Output of a DFT surrogate for known or invented materials (not simulated directly).

ML-r2SCAN meta-GGA gives In$_2$AlAsTe$_3$ [Pc, #7] a high-frequency relative permittivity of 8.9.